formula  symmetry  case  theory  remark  result
Ti2Ni3In3  Pmmm  -  ML-r²SCAN  -  free-carrier plasma frequency 2.89 eV
C10H9NO  P2_1  -  ML-r²SCAN  -  valence-band hole effective mass 7.6 mₑ
RbInAs2Se2O13  F222  -  ML-r²SCAN  -  E_f -1.21 eV atom⁻¹
a-Al2Ca2O5 on SiGe  -  -  ML-r2SCAN with hybrid band edges  a learned potential made the glass; this method failed a lab check  ΔE_c (insulator relative to the semiconductor) 2.13 eV
Au2(SeO3)2(SeO4)  Cmc2_1  fluorine incorporated on the oxygen sublattice (F_O)  ML-DD-RSH-CAM  further charges may be stable  charge-state transition level (1+/0) referenced to the VBM 2.75 eV
NiPtAs4  P2/m  -  ML-r²SCAN  -  unscreened plasma frequency ω_p from the r²SCAN functional 3.64 eV
hexagonal tantalum digermanide (10-10) deposited on cubic indium phosphide (110)  -  -  ML-r2SCAN+rVV10  this method failed a lab check  ideal work of separation (W_sep) 1.61 J m⁻²
Zn2AlSbTe2  Imm2  -  ML-G0W0 with spin-orbit coupling  -  predicted band gap E_g 2.11 eV